# Machine-learning estimates for known or invented materials (not calculations)

With ML-r2SCAN+rVV10, we obtain for RbIBr [I4/mmm] an effective mass (holes) of 1.8 mₑ.
Calculations on TbGaO₃ [R3c] with ML-r2SCAN+U, with HSE06's ε∞ yield a low-frequency dielectric constant of 19.
Calculations on amorphous Bi60Zr35Nb5 oxide with ML-r2SCAN+rVV10 (remark: a learned potential made the glass) yield a mass density (ρ) of 7.3 g/cm^3.
Calculations on a-Si₀.₇₈P₀.₁₇Al₀.₀₅O₂.₀₆ with ML-r2SCAN with HSE06's shift (remark: a learned potential made the glass; this method failed a lab check) yield an estimated band gap energy by the Tauc method of 7.7 eV.
With ML-r2SCAN, we obtain for a SbF₃(101̄0) slab [P6₃/mmc] a VBM depth below vacuum of 7.7 eV.
Calculations on β-Ga₁.₂₅Al₀.₇₅O₃/β-Ga₁.₇₅In₀.₂₅O₃, coherently strained to (001)-oriented β-Al₀.₅Ga₁.₅O₃ with an ML model of a dielectric-dependent hybrid + spin-orbit coupling (remark: this method failed a lab check) yield a valence-band offset (β-Al₀.₇₅Ga₁.₂₅O₃ minus β-In₀.₂₅Ga₁.₇₅O₃) of -0.1 eV.
Calculations on a TiTaPt₆(100) slab [P4/mmm] with ML-r2SCAN yield a vacuum work function of 4.9 eV.
With ML-r2SCAN with hybrid band edges, we obtain for amorphous Ba2Y2O5 on 3C-SiC (remark: a learned potential made the glass; this method failed a lab check) a conduction-band offset ΔE_c (Ba₂Y₂O₅ minus 3C-SiC) of 2.2 eV.
Calculations on EuAl₂As₂O₇ [R32] (at 300 kelvin) with ML-r2SCAN yield a lattice thermal conductivity κ_l in the absence of isotopic disorder of 3 W m-1 K-1.
Calculations on a LaIr₄P₄(100) slab [P4₂/n] with ML-r2SCAN yield a vacuum work function of 3.8 eV.
With ML-r2SCAN+U, we obtain for AgNiGaF₆ [P3̄1c] an estimated band gap of 2.8 eV.
With ML-r2SCAN+rVV10, we obtain for C15H11ClN2O3 [P-1] an effective mass (holes) of 9 mₑ.
With ML-r2SCAN, we obtain for amorphous Te67Si22Al11 oxynitride with 28% N (remark: a learned potential made the glass) an ε_s of 16.
Calculations on the SrCN₂(011̄2)/Na₂PtO₂(001) interface with ML-r2SCAN+rVV10 with HSE06 band edges yield a valence-band offset (SrCN₂ minus Na₂PtO₂) of -1.0 eV.
Calculations on Y₁₅Sn₄AsP₂Se₁₃ [C2/m] with ML-r2SCAN yield a modulus of elasticity in shear of 39 GPa.
Calculations on La14I6Cl34O19 [C2/m] with ML-r2SCAN yield a m_e* of 9 mₑ.